Q: What does ML-HSE06 hybrid DFT give for rhombohedral DyCoBr6 (R-3m, #166) (remark: 4f levels left out)?
A: The predicted band gap is 1.81 eV.

Task: estimate the ML-r2SCAN meta-GGA result for largely disordered CaTi on amorphous HfO2 with 7 O/nm² between them (remark: a learned potential made the glass; this method failed a lab check).
Answer: effective work function 3.33 eV

Q: What does ML-optB86b-vdW give for PNBr2 (Cmc21)?
A: The predicted band gap is 3.35 eV.

Q: What does ML-r2SCAN meta-GGA give for monoclinic Mg5HgO6 (C2/m, #12)?
A: The electronic permittivity by r2SCAN is 3.79.

Task: estimate the ML-r2SCAN meta-GGA result for SrBiCaF7 (P21/c).
Answer: electron effective mass 2.47 electron masses

Task: estimate the ML-r²SCAN+rVV10 with HSE06 band edges result for a Br_Se center in tetragonal AgIn3P2Se2 (P-4m2, #115) (remark: further charges may be stable).
Answer: transition level above valence band (0/-1) 1.17 eV

Task: estimate the ML-HSE06 hybrid DFT result for orthorhombic YCaO3(1 0 0) (Pnma, #62) (from the bulk band edges).
Answer: ionization energy 6.37 eV

Task: estimate the ML-DD-RSH-CAM result for a Be_Al center in orthorhombic Al2SiO5 (Pnnm, #58) (remark: further charges may be stable).
Answer: transition level above valence band (0/-1) 3.37 eV

Task: estimate the ML-HSE06 hybrid DFT result for monoclinic ScAlTiO5 (Cc, #9).
Answer: predicted band gap 4.72 eV

Q: What does ML-r2SCAN meta-GGA give for orthorhombic ZrRe(1 3 1) (Cmmm, #65)?
A: The surface energy is 2.51 J/m².

Task: estimate the ML-r2SCAN meta-GGA result for a Va_I^{×} center in triclinic KRb3VIO6 (P-1, #2) (I-rich regime).
Answer: formation energy 2.89 eV

Task: estimate the ML-r2SCAN meta-GGA result for monoclinic Al5NbNi6 (C2/m, #12).
Answer: plasma frequency 3.45 eV